# Estimates from a network trained on simulations for real and hypothetical materials (not first-principles results)

With ML-r²SCAN, we obtain for a neutral aluminum-site vacancy in VMn2Al5 in #139 (Al-rich) a ΔM_tot of 0.01 μ_B. Calculations on La2Te3 in P1 with ML-r²SCAN+rVV10 and r²SCAN yield a hydrostatic piezoelectric strain coefficient (magnitude) of 3.26 pC/N.